Approximate values from a learned model (not calculations):

1. C₁₀H₁₂FSbO₃ (space group No. 4): ML-r²SCAN+rVV10 gap to the next-higher conduction band 0.01 eV
2. Ca₄Mn[B₄O₆(OH)₆](CO₃)₂ (space group No. 12): ML-r²SCAN+rVV10 gap to the next-higher conduction band 0.27 eV
3. HgLi₂Na₂Cl₆ (space group No. 12): ML-r²SCAN+rVV10 gap to the next-higher conduction band 3.20 eV
4. AlIn₄P₅ (space group No. 82): ML-DFT-r2SCAN gap to the next-higher conduction band 0.59 eV